Crystal; Functional; Remark; Separation work [J/m2]
PrNbO4(010) (C2/c) deposited on TiO2(100) (P42/mnm); ML-r2SCAN+rVV10; this method failed a lab check; 0.85
Si(111) (Fd-3m) deposited on SrSi6N8(110) (Imm2), coincidence cell 2; ML-r2SCAN+rVV10; this method failed a lab check; 2.47
BaTe3(001) (P-421m) deposited on ZnP2(001) (P43212); ML-r2SCAN+rVV10; this method failed a lab check; 0.45
P21/c SrNb2O6(010) on P3121 BeF2(10-11); ML-r2SCAN+rVV10; this method failed a lab check; 1.16
P63/mmc CaIn2P2(0001) on C2/c Y2SiO5(11-1); ML-r2SCAN+rVV10; this method failed a lab check; 1.02
ZrGe2(021) (Cmcm) deposited on MoN(10-10) (P63mc); ML-r2SCAN+rVV10; this method failed a lab check; 2.46
Cmcm Sr2Ta2O7(010) on P63/mmc MoTe2(0001), fit 2; ML-r2SCAN+rVV10; this method failed a lab check; 0.39
CaIn2P2(10-10) (P63/mmc) deposited on NiBr2(0001) (R-3m); ML-r2SCAN+rVV10; this method failed a lab check; 0.33
Pt(110) (Fm-3m) deposited on CuInSe2(103) (I-42d); ML-r2SCAN+rVV10; this method failed a lab check; 2.42
GaGeTe(0001) (R-3m) deposited on Ca4As2O(001) (I4/mmm); ML-r2SCAN+rVV10; this method failed a lab check; 0.39
ZnSiAs2(101) (I-42d) deposited on Al2O3(01-12) (R-3c), coincidence cell 2; ML-r2SCAN+rVV10; this method failed a lab check; 0.58
InTaO4(010) (P2/c) deposited on CaCd2P2(10-11) (P-3m1), coincidence cell 3; ML-r2SCAN+rVV10; this method failed a lab check; 0.94
Pt5Se4(001) (P21/c) deposited on TiAl3(001) (I4/mmm); ML-r2SCAN+rVV10; this method failed a lab check; 2.60
AlInN2(110) (Pmc21) [wurtzite (10-10)] deposited on YInO3(10-10) (P63cm); ML-r2SCAN+rVV10; this method failed a lab check; 2.36
AgGaS2(101) (I-42d) deposited on Al2O3(0001) (R-3c), coincidence cell 3; ML-r2SCAN+rVV10; this method failed a lab check; 0.94
TiN(100) (Fm-3m) deposited on Mg2Sn(111) (Fm-3m); ML-r2SCAN+rVV10; this method failed a lab check; 0.81
P63/m Si3N4(0001) on P63mc InN(10-10); ML-r2SCAN+rVV10; this method failed a lab check; 2.59
HfRu(100) (Pm-3m) deposited on OsAs2(001) (Pnnm); ML-r2SCAN+rVV10; this method failed a lab check; 4.14
Fm-3m TiC(100) on P63/mcm Hf5Si3(10-10); ML-r2SCAN+rVV10; this method failed a lab check; 3.46
P4/mmm MnAl(001) on P6222 TaGe2(0001); ML-r2SCAN+rVV10; this method failed a lab check; 3.76
ZnO(10-10) (P63mc) deposited on MgAl2Se4(0001) (R-3m); ML-r2SCAN+rVV10; this method failed a lab check; 0.41
Pnma Pd3B(010) on Pmc21 AlInN2(010) [wurtzite (10-10)]; ML-r2SCAN+rVV10; this method failed a lab check; 2.50
Im-3m Nb(110) on Immm K2PtS2(001); ML-r2SCAN+rVV10; this method failed a lab check; 0.49
Ag(111) (Fm-3m) deposited on MgGeP2(001) (I-42d); ML-r2SCAN+rVV10; this method failed a lab check; 1.47
TiB2(10-12) (P6/mmm) deposited on InN(11-20) (P63mc); ML-r2SCAN+rVV10; this method failed a lab check; 3.35
NiS(02-21) (R3m) deposited on NiF2(100) (P42/mnm); ML-r2SCAN+rVV10; this method failed a lab check; 0.58
CdTe(111)A (F-43m) deposited on V3Sb(110) (Pm-3n), coincidence cell 2; ML-r2SCAN+rVV10; this method failed a lab check; 2.69
Sb2Se3(100) (Pnma) deposited on Ca2GeO4(100) (Pnma), coincidence cell 2; ML-r2SCAN+rVV10; this method failed a lab check; 0.37
Pnma TiB(001) on P42/mnm RuO2(110), fit 2; ML-r2SCAN+rVV10; this method failed a lab check; 5.45
BaF2(110) (Fm-3m) deposited on Ti(10-10) (P63/mmc); ML-r2SCAN+rVV10; this method failed a lab check; 1.35
ZrSi(001) (Cmcm) deposited on MgSiN2(010) (Pna21); ML-r2SCAN+rVV10; this method failed a lab check; 1.91
NaI(100) (Fm-3m) deposited on LaCuO2(11-20) (R-3m); ML-r2SCAN+rVV10; this method failed a lab check; 0.54